| Formula | Theory | Density [g/cm³] |
|---|---|---|
| amorphous Ge20Ga6Se36Te38 | an ML model of a learned potential | 4.79 |
| non-crystalline silicon lanthanum aluminum oxynitride (Si0.71La0.25Al0.04O1.108N0.498) | an ML model of a learned potential | 3.75 |
| non-crystalline Se0.75Sb0.19Ga0.03Mg0.03 | an ML model of a learned potential | 4.78 |
| non-crystalline Sb-Si (10 at.% Si, balance Sb) | an ML model of a learned potential | 5.50 |
| amorphous Si82Sr18 oxide | an ML model of a learned potential | 2.64 |
| non-crystalline lanthanum tantalum silicon oxynitride (La0.39Ta0.31Si0.3O1.734N0.151) | an ML model of a learned potential | 5.86 |
| non-crystalline Te0.32S0.3Sb0.26Ge0.12 | an ML model of a learned potential | 4.78 |
| amorphous Al53Sb30Sc17 oxide | an ML model of a learned potential | 3.81 |